A fitted model's guesses for possibly hypothetical materials:

[ML-r2SCAN with HSE06 band edges] FeSbS in P21/c, Ca on S's site, in the growth that favours it most (remark: further charges may be stable): formation energy with Fermi level in mid gap = 3.42 eV